Estimates, from a fitted model

For each compound: ML-estimated C_12 [gigapascals]; ML-estimated Debye characteristic temperature [kelvins]
Mo10Si7: 170 596
TbGe2.4Al0.6: 52 304
Pr2Ti2S7 (Fd-3m): 54 325
Nb9.18Fe3.82: 130 382
Zn0.84Pb0.16: 49 204
HoV4P3O16: 77 541
Sc2Ir: 100 236
Pt0.75Ir0.25: 240 271
Rb3MnBr5: 9 139
Ba3Ga5: 17 211
Mn2.43Mg0.376Li0.094Ca0.12Al1.98Si3O12: 110 741
Mn0.96Si0.04: 77 449
Cs2AgLaBr6 (Fm-3m): 14 131
tetragonal EuSBr (P4/nmm): 22 199
As0.03N0.97: 2.7 126
NiSiO3: 110 663